According to ML-DFT-r2SCAN, Sr3CaBeAlF13 (C2/m) (at 300 K) has a 90% quantile of the κL-weighted phonon frequency distribution of 224 cm-1.